Surrogate-model predictions

Task: estimate the ML-estimated HSE06 result for diffusion of interstitial As in tetragonal SnO (-1 charge state).
Answer: migration barrier 0.95 eV

Task: estimate the surrogate HSE06 result for diffusion of interstitial Co in corundum Al₂O₃ (neutral).
Answer: migration barrier 1.69 eV

Q: What does ML-r2SCAN give for S migration by the vacancy mechanism in ZrSiO4 [I41/amd] (zircon-type, on O's site, paired with a vacancy of O, charge +2)?
A: The migration barrier is 2.34 eV.

Task: estimate the estimated HSE06 result for the Cd_Al–Li_Al complex in zinc blende AlAs.
Answer: pairing energy (> 0 is attractive) for EF = Ev + Eg/2 -0.5 eV